Machine-learning estimates, not calculations

## wurtzite ZnO (P63mc), C on O's site next to Ga on Zn's site
ML-predicted HSE06 hybrid DFT results
remark: shallow levels aren't counted
(0/+1) level relative to the valence band maximum: 1.21 eV